Surrogate-model predictions

- NbSe2(0001) (P6_3/mmc)/SrSn(010) (Cmcm) interface: surrogate r2SCAN+rVV10 work of separation W_sep 1.24 J m-2
- FePd(001) (P4/mmm)/SrMoO4(001) (I4_1/a) interface: surrogate r2SCAN+rVV10 (remark: this method failed a lab check: work of separation) work of separation W_sep 1.45 J m-2
- HfZrO4(101) (P-1) [baddeleyite (-101)]/BaS3(101) (P-42_1m) interface: surrogate r2SCAN+rVV10 work of separation W_sep 0.71 J m-2
- P-3m1 TiSe2(0001) on Fm-3m MgO(100): surrogate r2SCAN+rVV10 (remark: this method failed a lab check: work of separation) work of separation W_sep 0.5 J m-2
- Ta2Si(112) (I4/mcm)/V6C5(0001) (P3_112) interface: surrogate r2SCAN+rVV10 work of separation W_sep 5.35 J m-2
- Fm-3m Ca(110) on I41/a BaWO4(001): surrogate r2SCAN+rVV10 (remark: this method failed a lab check: work of separation) work of separation W_sep 0.75 J m-2
- SrHg(110) (Pm-3m)/PtSn(10-10) (P6_3/mmc) interface: surrogate r2SCAN+rVV10 work of separation W_sep 1.94 J m-2
- WP2(010) (Cmc2_1)/Ba2BiSbO6(10-11) (R-3) interface: surrogate r2SCAN+rVV10 (remark: this method failed a lab check: work of separation) work of separation W_sep 0.51 J m-2
- TmIn3(100) (Pm-3m)/Pd13Te3(100) (Fd-3m) interface: surrogate r2SCAN+rVV10 work of separation W_sep 3.28 J m-2
- Pt(110) (Fm-3m)/V3B2(100) (P4/mbm) interface: surrogate r2SCAN+rVV10 work of separation W_sep 6.24 J m-2
- YRh2(111) (Fd-3m)/InSe(0001) (P6_3/mmc) interface: surrogate r2SCAN+rVV10 (remark: this method failed a lab check: work of separation) work of separation W_sep 1.59 J m-2
- ScRh3(110) (Pm-3m)/Sr3V2O8(0001) (R-3m) interface: surrogate r2SCAN+rVV10 (remark: this method failed a lab check: work of separation) work of separation W_sep 1.26 J m-2